# Approximate values from a learned model for real and hypothetical materials

ML-r2SCAN+rVV10 with HSE06 band edges predicts that an antiperovskite Ti3InN(111) contact to cubic InAs(110) (remark: this method failed a lab check) has an n-SBH of -0.49 eV.
ML-r2SCAN predicts that PtSn2 on an InAlAs2(110) substrate has an interfacial energy γ of 0.71 J m-2.
an ML model of a learned potential predicts that silicon-arsenic-antimony-tellurium glass (20 at.% Si, 57 at.% As, 7 at.% Sb and 16 at.% Te) has a volumetric mass density of 4.52 g/cm3.
ML-r2SCAN with HSE06 band edges predicts that the fluorine vacancy in GeVF5 (C2/c, no. 15) (remark: further charges may be stable) has a (+/0) thermodynamic transition level above the valence band edge of 1.82 eV.